Approximate values from a learned model (not simulated directly).

| Crystal | Space group | Functional | Poisson's ratio ν |
|---|---|---|---|
| Pd2SbSr | Pmmn, No. 59 | ML-r²SCAN+rVV10 | 0.347 |
| Ga2MgRh | Fm-3m, No. 225 | ML-r2SCAN meta-GGA | 0.373 |
| TiBiSb2S6 | R-3m | ML-r²SCAN+rVV10 | 0.291 |
| CeTe10Ti4 | P-3m1, No. 164 | ML-r²SCAN+rVV10 | 0.240 |
| BiO6SeV | P-31c, No. 163 | ML-r2SCAN meta-GGA | 0.325 |
| Nb2Pt2Zn3 | C2/m, No. 12 | ML-r2SCAN meta-GGA | 0.335 |
| LaO3Sc | P6_3/mmc, No. 194 | ML-r2SCAN meta-GGA | 0.305 |
| Rb3(Au12H12)I | P21 | ML-r2SCAN meta-GGA | 0.348 |
| Ag10Ba2Se5Zn3 | I-4m2, No. 119 | ML-r2SCAN meta-GGA | 0.360 |
| Ga6La2Ni3 | Cmcm, No. 63 | ML-r2SCAN meta-GGA | 0.287 |
| MgZnAl2 | Cmcm | ML-r2SCAN meta-GGA | 0.307 |
| Ge2LaNi4Pd | R-3m, No. 166 | ML-r2SCAN meta-GGA | 0.371 |
| Ir8NbTi6V | C2/m, No. 12 | ML-r2SCAN meta-GGA | 0.314 |
| BrOF3 | P212121 | ML-r²SCAN+rVV10 | 0.236 |
| IrSn2Y2 | C2/m, No. 12 | ML-r2SCAN meta-GGA | 0.295 |
| Al3OSi5 | P6_3/mcm, No. 193 | ML-r2SCAN meta-GGA | 0.273 |
| Ti3Co3Cu7Ni2Pd3 | P-4m2 | ML-r2SCAN meta-GGA | 0.325 |
| C3CuW2 | C2/m, No. 12 | ML-r2SCAN meta-GGA | 0.277 |
| CdIn4P4S | R3m, No. 160 | ML-r²SCAN+rVV10 | 0.310 |
| AgMgSe4Sn2 | P2/m, No. 10 | ML-r2SCAN meta-GGA | 0.292 |
| PdSe12SnTa3V | P-6, No. 174 | ML-r²SCAN+rVV10 | 0.297 |
| AgAl12In4 | Im-3m, No. 229 | ML-r2SCAN meta-GGA | 0.367 |
| BeCu6Fe2S12Sn3 | I-4, No. 82 | ML-r2SCAN meta-GGA | 0.317 |
| Bi2Mo3S6 | P321 | ML-r2SCAN meta-GGA | 0.283 |